* monoclinic SnGeSe3 (space group C2/m), tin vacancy, at the allowed chemical potentials that minimize its formation energy: ML-r2SCAN+rVV10 with HSE06 band edges (remark: further charges may be stable) defect formation enthalpy with the Fermi energy at midgap 0.5 eV